# Output of a DFT surrogate for materials that may not exist

We ran ML-r2SCAN+rVV10 on triclinic C₁₀H₆Cl₄GaNO₂ (P1̄) and found that its energy of the next conduction band above the lowest one is 0.06 eV.